Estimates from a network trained on simulations for materials that may not exist.

an ML model of the study of adsorption in HSE06+D4 (starting from r2SCAN+rVV10's structures) predicts that a (100)-oriented surface of Ba8GeN2 (space group C2/m) has a ΔE_ads(CO) at the HSE06-D4 level of -1.4 eV.
ML-BEEF-vdW, on RPBE's structures gives a (0001)-oriented surface of CuSn2 (space group P-3m1) a ΔE_ads of O* (DFT, BEEF-vdW) of 0.8 eV.
ML-r2SCAN meta-GGA gives the (100) surface of Y2SeO6 (space group P42/mnm) an energy of adsorption of OOH (r²SCAN meta-GGA) of 4.2 eV.
ML-r2SCAN meta-GGA gives the (100) surface of MgTa4O8 (space group Cmce) an energy of adsorption of H2O (r²SCAN meta-GGA) of -1.2 eV.
ML-r2SCAN meta-GGA gives a (010)-oriented surface of AuRhTa2 (space group Pmmm) an energy of adsorption of CO (r²SCAN meta-GGA) of -2.2 eV.
ML-RPBE predicts that a (101)-oriented surface of HfYNaO4 (space group P-421m) has a *CO adsorption energy ΔE from RPBE of -0.5 eV.
ML-RPBE predicts that a (110)-oriented surface of NiMgAs (space group F-43m) has a *OH adsorption energy ΔE from RPBE of -0.9 eV.
ML-RPBE gives a (100)-oriented surface of Pt6RuNi (space group P42) a DFT (RPBE) adsorption energy for H* of -0.4 eV.